Surrogate-model predictions

| Formula | Method | Remark | Work of separation [J/m^2] |
|---|---|---|---|
| PtSi(111) (MnP structure) covered by Ni(001) | estimated r²SCAN+rVV10 | this method has passed no lab check, and failed one on pairs that react | 3.8 |
| orthorhombic AuSn4(110)/cubic VN(100) stack | estimated r²SCAN+rVV10 | - | 0.9 |
| hexagonal VP(10-10)/tetragonal CaZnF4(101) stack | estimated r²SCAN+rVV10 | this method failed a lab check: work of separation | 1 |
| I4/mmm TiAl3(001) on P213 CoSi(100) | estimated r²SCAN+rVV10 | - | 3.6 |